Learned estimates of DFT results for real and hypothetical materials (not simulated directly)

We ran ML-r2SCAN on Pd3Ba3Ge2 (Cmcm) and found that its smallest principal plasma frequency is 1.00 eV.

We ran ML-r2SCAN on Sc4GeSbRh2 (Pma2) and found that its smallest principal plasma frequency is 1.75 eV.

We ran ML-r2SCAN on Rh2Ag27Cu4Zn6Ca9 (Immm) and found that its smallest principal plasma frequency is 3.46 eV.

When InMg2La2 (Cmmm) is calculated with ML-r2SCAN, the smallest principal plasma frequency is 2.58 eV.

When Ga3Rh4MgCa2 (P-4m2) is calculated with ML-r2SCAN, the smallest principal plasma frequency is 3.03 eV.

When CuMg2 (Pnma) is calculated with ML-r2SCAN, the smallest principal plasma frequency is 6.02 eV.

When La3Yb3Fe4Ni24B7 (Aea2) is calculated with ML-r2SCAN, the smallest principal plasma frequency is 1.19 eV.

We ran ML-r²SCAN+rVV10 on PdYCa2 (Amm2) and found that its smallest principal plasma frequency is 2.36 eV.

We ran ML-r2SCAN on Au6Mg5Zr (Immm) and found that its smallest principal plasma frequency is 4.44 eV.

When Sn3Sc10Sb3 (P-62m) is calculated with ML-r2SCAN, the smallest principal plasma frequency is 1.81 eV.

We ran ML-r2SCAN on Zn3Cu2Si4Au14 (I4/mmm) and found that its smallest principal plasma frequency is 4.11 eV.

When Ga2Pd2Sr (P4/nmm) is calculated with ML-r2SCAN, the smallest principal plasma frequency is 3.51 eV.